Within ML-r²SCAN, Zr3Pt2Sn7 [Ibam] is found to have a plasma energy of 2.72 eV.